Machine-learning estimates, not calculations

Q: What does estimated HSE06 give for a Be-for-Ge substitution complexed with a Ti-for-Ge substitution in rutile GeO2 in P4_2/mnm?
A: The binding energy (positive if they attract) (Be_Ge(-2) + Ti_Ge(0) → Be_Ge–Ti_Ge(-2)) is 0.22 eV.